Output of a DFT surrogate for real and hypothetical materials (not simulated directly):

Q: What does ML-DFT (PBEsol) give for GaY5S6 in Cmcm?
A: The intrinsic resistivity at 300 K is 52 micro-ohm cm.

Q: What does ML-r2SCAN meta-GGA give for Mo2RaTeO9 in P2_1 (remark: without LO-TO splitting)?
A: The maximum zone-center phonon frequency (no LO-TO splitting) is 934 cm^-1.

Task: estimate the ML-r2SCAN meta-GGA result for ordered Ba1.5Sr1.5MgSi2O8 in Fd-3.
Answer: mh* 5.2 m0

Q: What does ML-r²SCAN with HSE06 band edges give for a vanadium dopant on a Zr site in zirconium germanate in I4_1/amd (remark: further charges may be stable)?
A: The E(0/1-) - E_VBM is 3.18 eV.

Q: What does ML-r²SCAN+rVV10 give for InAg3H8 in C2/m?
A: The estimated energy band gap is 0.00 eV.

Task: estimate the ML-r2SCAN meta-GGA result for a (100)-oriented surface of IrRu2Ni2 in P2_1/m.
Answer: r²SCAN ΔE_ads(H) -0.69 eV

Task: estimate the ML-HSE06+SOC result for the AlSb–In0.625Al0.375As0.75Sb0.25 heterointerface on a (001) InP substrate (remark: this method failed a lab check).
Answer: valence band lineup (AlSb measured from In0.625Al0.375As0.75Sb0.25) 0.26 eV

Q: What does ML-r2SCAN meta-GGA give for Na2Se2Bi2Sb5Cu in Pmn2_1?
A: The isotropic average of the lattice thermal conductivity tensor at room temperature without isotopic disorder (phonon Boltzmann equation, r2SCAN meta-GGA) is 0.62 W/m·K.

Task: estimate the ML-r2SCAN meta-GGA result for Ga2Ti4Ta4Ba4O25 in Pm.
Answer: modulus of rigidity (G) 71 GPa

Task: estimate the ML-r2SCAN meta-GGA result for SnZrAg2 in P6_3mc.
Answer: estimated energy band gap 0.00 eV

Q: What does ML-r2SCAN meta-GGA give for C11H11CaNO7 in P1?
A: The ion-clamped dielectric constant (r²SCAN) is 2.72.

Task: estimate the ML-r2SCAN meta-GGA result for the (221) surface of BaMgGa2Si in Cccm.
Answer: surface energy per unit area 0.69 J/m2

Q: What does ML-r2SCAN meta-GGA give for In2Y3Si4 in P2/c?
A: The compression modulus is 77 GPa.

Q: What does an ML model of a dielectric-dependent hybrid+SOC give for the PbSnO3–PbHf0.25Ge0.75O3 heterointerface on a (001) YScO3 substrate (remark: this method failed a lab check)?
A: The conduction band lineup (PbHf0.25Ge0.75O3 measured from PbSnO3) is 0.11 eV.

Task: estimate the ML-r²SCAN+rVV10 result for C4H16In2N2S7As2 in C2/c.
Answer: compression modulus 16.3 GPa

Q: What does ML-r2SCAN meta-GGA give for crystalline Ir3AlN4 on amorphous ZrO2 with 2 O/nm² between them (remark: a learned potential made the glass)?
A: The unrelaxed interfacial separation energy per unit area is 3.33 J/m2.

Q: What does ML-HSE06 hybrid DFT give for K6SrBr8 in Fm-3m?
A: The estimated energy band gap is 5.77 eV.

Task: estimate the ML-r2SCAN meta-GGA result for Y3Fe3Te10Pt2 in Aea2.
Answer: intrinsic resistivity at 300 K 167 micro-ohm cm

Q: What does ML-r2SCAN meta-GGA give for a neutral missing N atom in NbBa2N3 in C2/c (N-rich limit)?
A: The ΔEf is 3.50 eV.

Task: estimate the ML-r²SCAN+rVV10 result for a (0001)-oriented surface of VU2Ba3S9 in P-3m1.
Answer: VBM depth below vacuum 3.93 eV

Task: estimate the ML-r²SCAN+rVV10 result for Im-3m Nb(100) on Pcca BiGaO3(100) (remark: this method failed a lab check).
Answer: work of interfacial separation 2.99 J/m2

Task: estimate the ML-HSE06+SOC result for In0.5Ga0.5P/Al0.6875Ga0.3125As0.125P0.875 on InP(001) (remark: this method failed a lab check).
Answer: valence band lineup (In0.5Ga0.5P measured from Al0.6875Ga0.3125As0.125P0.875) 0.11 eV

Q: What does ML-r²SCAN+rVV10 give for amorphous Si88Cu7Sr5 oxynitride with 87% N (remark: a learned potential made the glass)?
A: The Young's modulus is 210 GPa.

Q: What does ML-r²SCAN with hybrid band edges give for a-Sc2Ti2O7 in contact with GaAs (remark: a learned potential made the glass; this method failed a lab check)?
A: The conduction band lineup (Sc2Ti2O7 measured from GaAs) is 1.06 eV.